Estimates for ideal, clean interfaces

Pm-3m YbIn (110) grown on R-3m Bi2Te2S (0001) was studied in surrogate r2SCAN+rVV10 (remark: this method failed a lab check: work of separation), where its ideal work of separation (W_sep) equals 0.93 J m⁻².
Within surrogate r2SCAN+rVV10, P6/mmm NbAu2 (10-11) grown on P4/mcc TaTe4 (100) is found to have an ideal work of separation (W_sep) of 1.38 J m⁻².
Within surrogate r2SCAN+rVV10, the TiAl (101)/La2SiO5 (100) interface (remark: this method failed a lab check: a work of adhesion's change between two substrates) is found to have a separation work of 1.39 J m⁻².
C2/m Nb2Se (100) grown on P-31m PbSb2O6 (11-20) was studied in surrogate r2SCAN+rVV10 (remark: this method failed a lab check: work of separation), where its ideal work of separation (W_sep) equals 2.26 J m⁻².